TlIn3Se4 (thallium indium selenide) [I422, No. 97] by ML-r²SCAN+rVV10 → enthalpy of formation -0.62 eV/atom